Estimates, from a fitted model

Columns: ML-estimated band gap energy [eV]; ML-estimated Youngs modulus [GPa]
Ca0.25Ba0.75Eu2Sb2: 0.70 55
Y2S2.4Se0.6: 2.75 80
Li3Nb2AsSe11 (Cc): 1.34 35
Zn0.2Al0.7P0.8S0.3: 2.21 110
ZrNF: 3.14 220
Sc0.99Tm0.01WN3: 1.73 170
Zn3AsS4Br: 2.76 52
Cu2CoGeSe4: 1.31 69